Within ML-HSE06 + spin-orbit coupling, the In0.9375Al0.0625As0.875Sb0.125/AlSb heterojunction, coherently strained to (001)-oriented InAs0.875P0.125 (remark: this method failed a lab check) is found to have a VBO (In0.9375Al0.0625As0.875Sb0.125 relative to AlSb) of -0.13 eV.

Within ML-r2SCAN meta-GGA, a neutral C vacancy in Pb6SeC in R-3 (C-rich) is found to have a defect formation energy of 0.41 eV.

LiSn4S8 in F-43m, cubic was studied in ML-HSE06 hybrid DFT, where its predicted electronic band gap equals 0.00 eV.

Within ML-r²SCAN+rVV10, Cs4PbGaGe2 in I-4, tetragonal is found to have a heat of formation of -0.27 eV per atom.

Within ML-r2SCAN meta-GGA, glaserite-type Rb3LuV2O8 (remark: without LO-TO splitting) is found to have a maximum zone-center phonon frequency (no LO-TO splitting) of 958 cm^-1.

Within ML-r2SCAN meta-GGA, the Co host with Zr solute at T = 500 K is found to have a free energy change per solute atom on segregation from the bulk to grain boundaries of -1.00 eV.

Within ML-r2SCAN meta-GGA, Ba3In19Se7 in P-6, hexagonal is found to have a shear modulus G of 13.2 GPa.

Tin-site nickel in In2SnS4 in Pnma, orthorhombic was studied in ML-r²SCAN+rVV10 with HSE06 band edges (remark: further charges may be stable), where its acceptor ionization energy (0/−) equals 0.92 eV.

CaCdO2 in C2/m, monoclinic (carriers: both) was studied in ML-HSE06 with spin-orbit coupling where it matters, over all directions, where its effective mass of electrons equals 0.32 m₀.

Within ML-r²SCAN+D3, As57Sb15Se14Te14 glass (remark: a learned potential made the glass) is found to have a formation energy of 0.07 eV per atom.

Within ML-r2SCAN meta-GGA, a largely disordered Zr3Os/a-HfSiO4 stack (remark: a learned potential made the glass; this method failed a lab check) is found to have a metal gate effective work function of 3.89 eV.

Within ML-r2SCAN meta-GGA, the Al–Rh antisite pair in Rh2Al9 in P21/c, monoclinic (charge: 0) is found to have a total energy change on exchanging the positions of two nearby atoms of 2.10 eV.

ZnAl3ZrN5 in R3m was studied in ML-DD-RSH-CAM with spin-orbit coupling, where its predicted electronic band gap equals 3.45 eV.

O on Se's site in Ag2PSe3 in P212121 (in the growth that favours it most) was studied in ML-r²SCAN with HSE06 band edges (remark: further charges may be stable), where its formation energy for EF in the middle of the band gap equals 0.69 eV.

Within ML-HSE06 hybrid DFT, ordered Hf1.5Ti0.5CoRh3 in P42/mmc, tetragonal is found to have a predicted electronic band gap of 0.00 eV.

Within ML-HSE06 + spin-orbit coupling, the InAs0.125P0.875/InAs0.4375P0.5625 heterojunction, coherently strained to (001)-oriented InP (remark: this method failed a lab check) is found to have a VBO (InAs0.125P0.875 relative to InAs0.4375P0.5625) of -0.20 eV.